Surrogate-model predictions

1. θ-Al2O3, C_O-Cu_Al complex: ML-predicted HSE06 (remark: shallow levels aren't counted) E_C − ε(-1/-2) 2.26 eV
2. β-Ga2O3, Ba_Ga-Zr_Ga pair: estimated HSE06 (remark: shallow levels aren't counted) transition level below conduction band (+1/0) 3.24 eV